Surrogate-model predictions

Compound, Symmetry, Case, Functional, Remark, 0/-1 transition level relative to the CBM (downward) [eV]
4H-SiC, P63mc, substitutional Be on the C sublattice paired with Sb replacing a C atom, ML-HSE06, shallow levels aren't counted, 1.65